Estimated by a model fitted to DFT

Crystal  Functional  Remark  Work of separation [J/m²]
Cmcm CrB(010) on P212121 BeO2H2(001)  ML-estimated r2SCAN+rVV10  this method failed a lab check: work of separation  0.81
orthorhombic Pd7Se4(110) on hexagonal Ta3AlC2(0001)  ML-estimated r2SCAN+rVV10  -  3.83